# Predictions of a model fitted to DFT for possibly hypothetical materials (not calculations)

| Compound | Symmetry | Case | Functional | Remark | Result |
|---|---|---|---|---|---|
| C1 Cr4 Gd3 O12 | R-3c | - | ML-r2SCAN+U shifted to the HSE06 gap | - | estimated excess of the optical onset over the energy gap 0.09 eV |
| Fe1 K2 O8 S2 | P21/c | at T = 300 K | ML-r2SCAN+U | - | v_median of heat-carrying phonons 2.3 km s⁻¹ |
| a-Si0.66Al0.34O1.594N0.158 | - | - | ML-r2SCAN+rVV10 | a learned potential made the glass | average distance between bonded atoms 1.69 Å |
| La3 Pd2 Si3 | Cmcm | - | ML-r2SCAN | - | unscreened Drude plasma frequency ħω_p 2.1 eV |
| TiCu2SiO6 | P212121 | at 300 K | ML-r2SCAN | - | v_median of heat-carrying phonons 3.1 km s⁻¹ |
| F2 Hf1 O1 | C2221 | - | ML-r2SCAN shifted to the HSE06 gap | - | Δn(589 nm) 0.07 |
| Ba2 O6 Te1 Zr1 | R3m | - | ML-r2SCAN | - | phonon free energy at 50 K 49 meV/atom |
| Al3 La2 Pd4 Sb1 | P-4m2 | - | ML-r2SCAN | - | interband contribution to ε2 at 1.25 eV 26 |
| Ba8 H3 I2 P5 Si1 | Pca21 | - | ML-r2SCAN with spin–orbit coupling | - | r2SCAN Eg w/ SOC 1.5 eV |
| BaMg2Sb2 | I4/mmm | - | ML-r2SCAN shifted to the HSE06 gap | - | refractive index n in the crystallographic c direction at λ = 589 nm 4.3 |
| Cr1 Os2 Ta5 | P2/m | - | ML-r2SCAN | - | net magnetization 0.00 μB per atom |
| Co5 Sb1 | P-62m | - | ML-r2SCAN | - | solar absorptance of an opaque sample 34 % |
| Cs1 P3 Zn4 | P4/mmm | - | ML-r2SCAN | - | hole effective mass mh* in the (001) plane 0.5 m_e |
| C14H16N2OTe | P21 | - | ML-HSE06 | - | estimated min. direct gap 3.0 eV |
| Ba2InSbSe5 | Cmc21 | - | ML-r2SCAN+rVV10 shifted to the HSE06 gap | - | energy at which direct absorption first reaches 10 per micrometre 2.6 eV |
| At1 Br2 Rb1 | R-3m | - | ML-r2SCAN+rVV10 | - | me* along c 0.3 m_e |